Properties predicted by machine learning for real and hypothetical materials

ML-r²SCAN+rVV10 gives CsNaS [P4/nmm, no. 129] a mh* of 2.1 m_0.

ML-r²SCAN+rVV10 predicts that RbKLi2Cl4 [I222, no. 23] has a mh* of 2.9 m_0.

ML-r²SCAN+rVV10 predicts that CsCeNiS3 [Cmcm] has a mh* of 7 m_0.

ML-r²SCAN+rVV10 predicts that K4BrCl3 [Cmmm, no. 65] has a mh* of 3 m_0.

ML-r²SCAN+U+rVV10 gives K2MgMn4I4Br8 [P-1, no. 2] a mh* of 3 m_0.

ML-r²SCAN gives TlNaV2O6 [C2/c, no. 15] a mh* of 4 m_0.

ML-r²SCAN gives BaCuH3 [R-3, no. 148] a mh* of 1.4 m_0.

ML-r²SCAN gives Cs2Pt(CN)4Br2 [C2/c, no. 15] a mh* of 4 m_0.

ML-r²SCAN predicts that Na15Pa3Cd2O17 [Pnma] has a mh* of 4 m_0.

ML-r²SCAN gives Ca4LaO(BO3)3 [P1] a mh* of 4 m_0.

ML-r²SCAN predicts that AcZnSnH [P3m1, no. 156] has a mh* of 0.24 m_0.

ML-r²SCAN, averaged at 300 K, over all directions gives Be5SeS4 [I-4m2, no. 119] a mean hole effective mass mh* of 0.7 m_0.

ML-r²SCAN gives NaUVO6 [P-1, no. 2] a mh* of 5 m_0.

ML-r²SCAN gives La2CrRuO6 [R-3c, no. 167] a mh* of 3 m_0.

ML-r²SCAN+rVV10 gives AlBr3 [P2_1/c, no. 14] a mh* of 5 m_0.

ML-r²SCAN gives C11H11IN2O2 [P-6, no. 174] a mh* of 7 m_0.

ML-r²SCAN+rVV10 gives Re3H29C15N10O15 [C2/c, no. 15] a mh* of 19 m_0.

ML-r²SCAN predicts that Li8CuP3 [C2/m] has a mh* of 0.6 m_0.

ML-r²SCAN+rVV10 gives Rb2TcBr4Pt2 [P3m1, no. 156] a mh* of 2.4 m_0.

ML-r²SCAN+rVV10 gives CsRbPtH2 [R3m, no. 160] a mh* of 9 m_0.

ML-r²SCAN+rVV10 predicts that Ca3NCl3 [I2_13, no. 199] has a mh* of 15 m_0.

ML-r²SCAN+rVV10 gives Ra(OH)Cl·2H2O [P4/nmm] a mh* of 5 m_0.

ML-r²SCAN+rVV10 gives LaAtICl [P6_3mc, no. 186] a mh* of 1.6 m_0.

ML-r²SCAN gives Cd3Te6H6S8O16 [P-1] a mh* of 6 m_0.